Surrogate-model predictions

Task: estimate the estimated r2SCAN+rVV10 result for Cmcm TaB(001) on P63/mmc Ru(0001).
Answer: work of separation 5.1 J/m²

Q: What does estimated r2SCAN+rVV10 give for an Al(111) coating on rock salt-type SrO(110) (remark: this method failed a lab check: a work of adhesion's change between two substrates)?
A: The work of separation is 1.6 J/m².

Task: estimate the estimated r2SCAN+rVV10 result for an Ag(001) coating on MnP-type IrSi(011) (remark: this method has passed no lab check, and failed one on pairs that react).
Answer: work of separation 2.3 J/m²

Task: estimate the estimated r2SCAN+rVV10 result for an Os(0001) coating on wurtzite-type AlN(11−20) (remark: this method failed its lab check).
Answer: work of separation 2.3 J/m²

Q: What does estimated r2SCAN+rVV10 give for the cubic GaAs(100)/SiO2(001) (P41212) interface?
A: The work of separation is 1.4 J/m².

Task: estimate the estimated r2SCAN+rVV10 result for I41/amd Mo2N(001) on I-42d AgGaSe2(101) (remark: this method failed a lab check: work of separation).
Answer: work of separation 1.8 J/m²

Q: What does estimated r2SCAN+rVV10 give for the hexagonal YB2(10-10)/cubic SrTl(111) interface?
A: The work of separation is 2.4 J/m².

Task: estimate the estimated r2SCAN+rVV10 result for a Pt3Sn(111) coating on scheelite-type PbWO4(101) (remark: this method failed a lab check: a work of adhesion's change between two substrates).
Answer: work of separation 0.7 J/m²

Q: What does estimated r2SCAN+rVV10 give for the tetragonal CdGeAs2(100)/orthorhombic GeSe(001) interface?
A: The work of separation is 0.5 J/m².

Task: estimate the estimated r2SCAN+rVV10 result for an Ir(111) coating on rock salt-type HfC(001) (remark: this method has passed no lab check, and failed one on pairs that react).
Answer: work of separation 3.7 J/m²

Q: What does estimated r2SCAN+rVV10 give for the cubic ZrRh3(110)/cubic YRh2(100) interface?
A: The work of separation is 3.9 J/m².

Q: What does estimated r2SCAN+rVV10 give for the cubic LuPd(100)/cubic Ir(111) interface?
A: The work of separation is 5 J/m².

Q: What does estimated r2SCAN+rVV10 give for Pmmn Cu3Ge(001) on Pna21 LiB3O5(210) (remark: this method failed a lab check: work of separation)?
A: The work of separation is 0.5 J/m².

Task: estimate the estimated r2SCAN+rVV10 result for P21/m Bi2In4S9(100) on P4/nmm ThOS(001).
Answer: work of separation 0.5 J/m²

Q: What does estimated r2SCAN+rVV10 give for the cubic Ni3Si(110)/cubic LiAlGe(110) interface (remark: this method failed a lab check: work of separation)?
A: The work of separation is 3.5 J/m².

Task: estimate the estimated r2SCAN+rVV10 result for Fm-3m PbF2(111) on Fm-3m HfO2(111).
Answer: work of separation 0.9 J/m²

Task: estimate the estimated r2SCAN+rVV10 result for the cubic Pd(100)/monoclinic Li3TaO4(001) interface (remark: this method failed a lab check: work of separation).
Answer: work of separation 1.1 J/m²

Q: What does estimated r2SCAN+rVV10 give for the cubic YbPd(110)/tetragonal CuAlSe2(110) interface (remark: this method failed a lab check: work of separation)?
A: The work of separation is 1.4 J/m².

Q: What does estimated r2SCAN+rVV10 give for the tetragonal Mo3B2(201)/cubic GdSb(100) interface?
A: The work of separation is 2.5 J/m².

Q: What does estimated r2SCAN+rVV10 give for the cubic YP(100)/hexagonal ZrB2(11-20) interface?
A: The work of separation is 2 J/m².

Q: What does estimated r2SCAN+rVV10 give for a Ta(110) coating on scheelite-type SrMoO4(112) (remark: this method failed a lab check: a work of adhesion's change between two substrates)?
A: The work of separation is 1.9 J/m².

Task: estimate the estimated r2SCAN+rVV10 result for the cubic SrF2(111)/cubic Cs2PtCl6(111) interface.
Answer: work of separation 0.3 J/m²

Q: What does estimated r2SCAN+rVV10 give for the orthorhombic WP2(010)/cubic TiC(100) interface?
A: The work of separation is 1.8 J/m².

Task: estimate the estimated r2SCAN+rVV10 result for the cubic LaMg3(110)/hexagonal MoS2(0001) interface (remark: this method failed a lab check: work of separation).
Answer: work of separation 1 J/m²

Q: What does estimated r2SCAN+rVV10 give for the cubic Nb3Au(100)/cubic Ta(110) interface?
A: The work of separation is 4.7 J/m².

Q: What does estimated r2SCAN+rVV10 give for the cubic CoAl(100)/tetragonal CaHBr(001) interface (remark: this method failed a lab check: work of separation)?
A: The work of separation is 0.9 J/m².

Task: estimate the estimated r2SCAN+rVV10 result for the hexagonal WC(10-10)/tetragonal ZrO2(001) interface (remark: this method failed a lab check: work of separation).
Answer: work of separation 1.1 J/m²

Task: estimate the estimated r2SCAN+rVV10 result for the orthorhombic RuB2(110)/orthorhombic Pd7Se4(110) interface.
Answer: work of separation 2.7 J/m²

Task: estimate the estimated r2SCAN+rVV10 result for Fm-3m HoTe(100) on P63/mmc BaNiO3(11-20) (remark: this method failed a lab check: work of separation).
Answer: work of separation 2.3 J/m²

Q: What does estimated r2SCAN+rVV10 give for the cubic YPt3(111)/tetragonal Hf3Ge2(110) interface?
A: The work of separation is 4.2 J/m².

Q: What does estimated r2SCAN+rVV10 give for the hexagonal TaS2(0001)/hexagonal NbGe2(0001) interface?
A: The work of separation is 1.4 J/m².

Q: What does estimated r2SCAN+rVV10 give for the hexagonal Nb4AlC3(0001)/rhombohedral CaSnO3(01-12) interface (remark: this method failed a lab check: work of separation)?
A: The work of separation is 2.6 J/m².